A fitted model's guesses (not first-principles results)

Within ML-DFT-HSE06, Si_Al in rhombohedral AlZnAsSe (R3m, No. 160) (remark: further charges may be stable) is found to have an ε(+/0) − E_v of 2.38 eV. ZrO2 with a Ni3Zr overlayer was studied in ML-DFT-r2SCAN (remark: a learned potential made the glass), where its unrelaxed W_ad equals 2.97 J/m^2. A neutral Co vacancy in Co4Pd (C2/c) (Co-rich) was studied in ML-DFT-r2SCAN, where its formation energy equals 1.39 eV. monoclinic TiSrBaF6 (P21/c, No. 14) was studied in ML-r2SCAN+U, where its m_e* equals 13.9 m_0. Within ML-r2SCAN with hybrid band edges, GaN covered by Ti0.9Er0.1O1.67N0.19 (remark: a learned potential made the glass; this method failed a lab check; 4f levels left out) is found to have a conduction-band edge of Ti0.9Er0.1O1.67N0.19 above that of GaN of 0.45 eV. amorphous Ir63Al37 oxide was studied in ML-r2SCAN+rVV10 (remark: a learned potential made the glass), where its Young modulus equals 105 GPa. Within ML-DFT-r2SCAN, amorphous SiO2/HfO2 with an oxide layer of 75% Ti and 25% Pb (remark: a learned potential made the glass; this method failed a lab check; the HfO2 is largely crystalline) is found to have a threshold voltage shift ΔV_th of -0.296 V. Sr4TlInSb4 (Pnma) (temperature: 300) was studied in ML-r2SCAN+rVV10, where its κ_L (avg., isotopically pure, 300 K, r2SCAN-BTE) equals 0.88 W/m-K. the Tl(10-10)/monolayer BiOI junction was studied in ML-r2SCAN+rVV10 with HSE06 band edges (remark: this method failed a lab check), where its E_c − E_F at the interface equals -0.54 eV. Within ML-r2SCAN+rVV10 with HSE06 band edges, N on Se's site in Ba3P2Se8 (P21/c) (in the growth that favours it most) (remark: further charges may be stable) is found to have a formation energy (E_F = E_g/2) of 2.35 eV. Within ML-r2SCAN, quasi-harmonic to first order, trigonal Al3GdN4 (P3, No. 143) is found to have a direction-averaged linear expansion coefficient α_L(300 K) computed with the r2SCAN functional of 4.0 ppm/°C. the (0 1 0) orthorhombic InY3Se6 surface (Cmc21, No. 36) was studied in ML-DFT-r2SCAN, where its specific surface energy equals 0.60 J/m^2. amorphous SiO2/HfO2 with an oxide layer of Po, at 10.9×10¹⁴ cations/cm² was studied in ML-DFT-r2SCAN (remark: a learned potential made the glass; this method failed a lab check; the HfO2 is largely crystalline), where its threshold voltage shift ΔV_th equals -0.844 V. monoclinic Ag5K4Si2 (P2/m, No. 10) was studied in ML-DFT-r2SCAN, where its estimated VBM–CBM gap equals 0.00 eV. Within ML-DFT-r2SCAN, ZrO2 with a ScZn overlayer (remark: a learned potential made the glass) is found to have an unrelaxed W_ad of 3.88 J/m^2. Within ML-DFT-r2SCAN, monoclinic Ag3GeP7 (P21/m, No. 11) is found to have an average linear thermal expansivity at T = 300 K of 9.9 ppm/°C. Within ML-DFT-r2SCAN, a Sc/BeTe(110) stack is found to have an interface energy E_int of -1.23 J/m^2. the (1 1 0) cubic CoSn3 surface (Fm-3m, No. 225) was studied in ML-RPBE, where its ΔE_S (RPBE) equals -0.62 eV. triclinic Li16Ge7RuO24 (P1, No. 1) was studied in ML-DFT-HSE06, where its estimated VBM–CBM gap equals 2.76 eV. the ZnTe0.625S0.375/CdS interface on a (110) InP substrate was studied in ML-HSE06 + SOC (remark: this method failed a lab check), where its valence-band edge of ZnS0.375Te0.625 above that of CdS equals 1.15 eV. Within ML-DFT-r2SCAN, the amorphous SiO2/HfO2 interface modified by an oxide layer of 50 at.% Al and 50 at.% Sn on a cation basis (remark: a learned potential made the glass; this method failed a lab check; the HfO2 is largely crystalline) is found to have a threshold voltage shift ΔV_th of 0.047 V. cubic RuMnZr2 (Fm-3m, No. 225) was studied in ML-DFT-r2SCAN, where its modulus of rigidity (G) equals 50 GPa. amorphous Ga36La31Si25Ir8 oxide was studied in ML-r2SCAN+rVV10 (remark: a learned potential made the glass), where its energy of formation equals -2.86 eV/atom. Within ML-r2SCAN+rVV10, the (2 2 -1) monoclinic Rb2TeSe4 surface (C2/m, No. 12) is found to have a specific surface energy of 0.30 J/m^2. The dilute limit of Co doping in cubic W (Pm-3n, No. 223) was studied in ML-DFT-r2SCAN, where its impurity solution energy relative to its pure element equals 0.76 eV. Within ML-r2SCAN+rVV10, the Pt(111)/monolayer WSe2 junction is found to have a work per unit area to rigidly separate the interface of 0.94 J/m^2. Ge covered by Hf0.7Sc0.3O1.85 was studied in ML-r2SCAN with hybrid band edges (remark: a learned potential made the glass; this method failed a lab check), where its conduction-band edge of Hf0.7Sc0.3O1.85 above that of Ge equals 2.72 eV. Within ML-r2SCAN with HSE06 band edges, Fe_V in monoclinic VAgO3 (Cm, No. 8) (remark: further charges may be stable) is found to have an acceptor ionization energy (0/-) of 1.30 eV. Within ML-r2SCAN with hybrid band edges, amorphous Sc0.7Ga0.3O1.5 on GaN (remark: a learned potential made the glass; this method failed a lab check) is found to have a conduction-band edge of Sc0.7Ga0.3O1.5 above that of GaN of 1.47 eV. Within ML-DFT-r2SCAN, hexagonal YHTe (P-6m2, No. 187) is found to have a hole effective mass of 0.273 m_0. La2Co2Pt2P3 (I-4m2) was studied in ML-DFT-r2SCAN, where its modulus of rigidity (G) equals 66 GPa. Within ML-r2SCAN+rVV10 with HSE06 band edges, ThOTe(001) [P4/nmm] grown on ScAlN2(010) [Pmc21] [wurtzite (10-10)] is found to have a valence-band edge of ThOTe above that of ScAlN2 of -0.15 eV.